Machine-learning estimates, not calculations

Task: estimate the surrogate hybrid DFT (HSE06) result for the Sc(C)-Sc(Si) complex in 4H-SiC (remark: shallow levels aren't counted).
Answer: ε(2+/+) − Ev 0.36 eV

Q: What does ML-hybrid DFT (HSE06) give for the Al(Hf)-Liᵢ complex in orthorhombic HfO₂ (Pca2₁, orthorhombic) (remark: shallow levels aren't counted)?
A: The ε(0/-) − Ev is 5.82 eV.

Q: What does estimated hybrid DFT (HSE06) give for the Crᵢ-Inᵢ complex in zinc-blende InP (remark: shallow levels aren't counted)?
A: The ε(2+/+) − Ev is 0.66 eV.

Q: What does ML-estimated hybrid DFT (HSE06) give for Hf on Si's site next to O on Si's site in α-quartz SiO2 (P3221) (remark: shallow levels aren't counted)?
A: The ε(+/0) − Ev is 1.92 eV.

Task: estimate the surrogate hybrid DFT (HSE06) result for C on O's site next to interstitial Co in alpha-Al2O3 (R-3c) (remark: shallow levels aren't counted).
Answer: ε(+/0) − Ev 3.94 eV

Q: What does surrogate hybrid DFT (HSE06) give for F on P's site next to Si on Ga's site in zinc-blende GaP (F-43m) (remark: shallow levels aren't counted)?
A: The ε(2+/+) − Ev is 0.58 eV.

Task: estimate the estimated hybrid DFT (HSE06) result for the I(N)-In(Si) complex in β-Si₃N₄ (P6₃/m, hexagonal) (remark: shallow levels aren't counted).
Answer: ε(+/-) − Ev 4.04 eV

Q: What does ML-predicted hybrid DFT (HSE06) give for the Sn(Zn)-V(Te) complex in sphalerite ZnTe (remark: shallow levels aren't counted)?
A: The ε(2+/0) − Ev is 1.01 eV.